Estimates for ideal, clean interfaces

Compound  Method  Remark  Ideal work of separation (W_sep) [J m⁻²]
Pnma Sb2Se3(100) on F-43m BeTe(110)  ML-predicted r2SCAN+rVV10  -  0.3
orthorhombic NbB(010)/orthorhombic inverse perovskite Sr3SiO(010) interface  ML-predicted r2SCAN+rVV10  this method failed a lab check: work of separation  1.5